Machine-learning estimates, not calculations

Formula	Functional	Remark	Work of separation [J/m²]
P2/c ScTaO4(110) on F-43m LiAlSi(110)	ML-r2SCAN+rVV10	-	0.9
SrSn (010) [Cmcm]/GaN (11-20) [P63mc] interface	ML-r2SCAN+rVV10	this method failed a lab check: work of separation	0.9
P63/mmc Mo2GaC(0001) on Fd-3m PrMg2(111)	ML-r2SCAN+rVV10	-	3.4
MgAu (110) [Pm-3m]/MoSi2 (110) [I4/mmm] interface	ML-r2SCAN+rVV10	-	2.3
Cmcm TaB(010) on Cmc21 MoP2(010)	ML-r2SCAN+rVV10	-	3.9
GaP (110) [F-43m]/PbTe (100) [Fm-3m] interface	ML-r2SCAN+rVV10	-	0.4
Pt3Si (11-1) [C2/m]/Zn (0001) [P63/mmc] interface	ML-r2SCAN+rVV10	-	2.5
TaN (100) [Fm-3m]/LaPb3 (100) [Pm-3m] interface	ML-r2SCAN+rVV10	-	1.3
ZnIn2Te4 (001) [I-4]/Nb2O5 (001) [C2/c] interface	ML-r2SCAN+rVV10	-	0.3
Fm-3m LaMg3(100) on R-3c LaAlO3(01-12)	ML-r2SCAN+rVV10	this method failed a lab check: work of separation	2.4
Sb2Te3 (0001) [R-3m]/CdF2 (111) [Fm-3m] interface	ML-r2SCAN+rVV10	-	0.3
Pnnm In4Te3(010) on Fm-3m PbSe(100)	ML-r2SCAN+rVV10	-	0.2
Mo2N (100) [I41/amd]/RbTmS2 (10-14) [R-3m] interface	ML-r2SCAN+rVV10	this method failed a lab check: work of separation	1.3
V2GaC (0001) [P63/mmc]/CsGeI3 (11-20) [R3m] interface	ML-r2SCAN+rVV10	this method failed a lab check: work of separation	2
TiAl3 (001) [I4/mmm]/ZrPtGe (100) [Pnma] interface	ML-r2SCAN+rVV10	-	3.8
Y2C (0001) [R-3m]/CaGeN2 (101) [I-42d] interface	ML-r2SCAN+rVV10	this method failed a lab check: work of separation	2.1
FeAs2 (010) [Pnnm]/MgBe2N2 (0001) [P-3m1] interface	ML-r2SCAN+rVV10	-	0.6
MnSb (10-11) [P63/mmc]/Mo2C (101) [Pbcn] interface	ML-r2SCAN+rVV10	-	3.3
BaCu2Se2 (001) [Pnma]/LaCuOSe (101) [P4/nmm] interface	ML-r2SCAN+rVV10	-	1.6
LaInO3 (110) [Pnma]/LaBO3 (011) [Pnma] interface	ML-r2SCAN+rVV10	-	1.5
CuAl2 (211) [I4/mcm]/Pd (100) [Fm-3m] interface	ML-r2SCAN+rVV10	-	4.8
PdCoO2 (01-12) [R-3m]/SnF4 (001) [I4/mmm] interface	ML-r2SCAN+rVV10	this method failed a lab check: work of separation	0.5
TiSe2 (0001) [P-3m1]/Ta (100) [Im-3m] interface	ML-r2SCAN+rVV10	-	2.4
P63/mmc Zr3Al3C5(0001) on Fm-3m Au(100)	ML-r2SCAN+rVV10	-	3.1